According to ML-r2SCAN+rVV10, a-Hf0.5Ta0.26Al0.24Ox (remark: a learned potential made the glass) has a density of 7.90 g/cm3.
At the ML-r2SCAN+rVV10 level, a-Zr-Sc-Ba-O-N (cation ratio Zr:Sc:Ba = 62:28:10, N/(N+O) = 0.46) (remark: a learned potential made the glass) shows a density of 5.09 g/cm3.
According to ML-r2SCAN+rVV10, a-ZrAlOx (Zr:Al = 87:13) (remark: a learned potential made the glass) has a density of 5.28 g/cm3.
At the ML-r2SCAN+rVV10 level, a-Hf-Y-Al-Zr-O-N (cation ratio Hf:Y:Al:Zr = 32:31:19:18, N/(N+O) = 0.07) (remark: a learned potential made the glass) shows a density of 6.44 g/cm3.
At the ML-r²SCAN level, amorphous Ni73Te14B13 (remark: a learned potential made the glass) shows a density of 8.43 g/cm3.
At the ML-r2SCAN+rVV10 level, a-In–As–Te (15 at.% In, 11 at.% As and 74 at.% Te) (remark: a learned potential made the glass) shows a density of 5.69 g/cm3.
At the ML-r2SCAN+rVV10 level, a-Al–In–Sb (35 at.% Al, 16 at.% In and 49 at.% Sb) (remark: a learned potential made the glass) shows a density of 5.37 g/cm3.
According to ML-r2SCAN+rVV10, a-Ge0.43Sn0.29Zn0.28Ox (remark: a learned potential made the glass) has a density of 5.35 g/cm3.
At the ML-r2SCAN+rVV10 level, a-ScZrOx (Sc:Zr = 87:13) (remark: a learned potential made the glass) shows a density of 4.11 g/cm3.
At the ML-r²SCAN level, Co–Fe–Si–B metallic glass (62 at.% Co, 16 at.% Fe, 7 at.% Si and 15 at.% B) (remark: a learned potential made the glass) shows a density of 7.96 g/cm3.
According to ML-r2SCAN+rVV10, a-Al-Hf-Zr-O-N (cation ratio Al:Hf:Zr = 46:35:19, N/(N+O) = 0.12) (remark: a learned potential made the glass) has a density of 6.27 g/cm3.
At the ML-r2SCAN+rVV10 level, a-Ge–Si–Sb–Te (23 at.% Ge, 5 at.% Si, 21 at.% Sb and 51 at.% Te) (remark: a learned potential made the glass) shows a density of 5.50 g/cm3.
At the ML-r²SCAN level, amorphous Zr45Fe41B14 (remark: a learned potential made the glass) shows a density of 6.83 g/cm3.
According to ML-r2SCAN+rVV10, a-Bi0.36Ta0.31Ti0.21La0.12Ox (remark: a learned potential made the glass) has a density of 7.40 g/cm3.
At the ML-r2SCAN+rVV10 level, a-Ca–Te–S (9 at.% Ca, 63 at.% Te and 28 at.% S) (remark: a learned potential made the glass) shows a density of 4.85 g/cm3.
At the ML-r2SCAN+rVV10 level, a-Ba–Te–Se (15 at.% Ba, 62 at.% Te and 23 at.% Se) (remark: a learned potential made the glass) shows a density of 5.47 g/cm3.
At the ML-r²SCAN level, Fe–Mo–La metallic glass (74 at.% Fe, 20 at.% Mo and 6 at.% La) (remark: a learned potential made the glass) shows a density of 8.06 g/cm3.
According to ML-r2SCAN+rVV10, a-Sc0.63Y0.22Hf0.15Ox (remark: a learned potential made the glass) has a density of 5.16 g/cm3.
According to ML-r2SCAN+rVV10, a-Pb0.54Zr0.46Ox (remark: a learned potential made the glass) has a density of 6.93 g/cm3.
According to ML-r2SCAN+rVV10, amorphous Ge17As12Si13Te58 (remark: a learned potential made the glass) has a density of 4.94 g/cm3.
At the ML-r2SCAN+rVV10 level, amorphous Ge43Zn42Si15 oxide (remark: a learned potential made the glass) shows a density of 4.39 g/cm3.
According to ML-r2SCAN+rVV10, amorphous In73Zn16Ti11 oxide (remark: a learned potential made the glass) has a density of 6.45 g/cm3.
According to ML-r²SCAN, iron-titanium-phosphorus metallic glass (70 at.% Fe, 10 at.% Ti and 20 at.% P) (remark: a learned potential made the glass) has a density of 6.77 g/cm3.
At the ML-r2SCAN+rVV10 level, amorphous Al73B21Si6 oxynitride with 11% N (remark: a learned potential made the glass) shows a density of 2.89 g/cm3.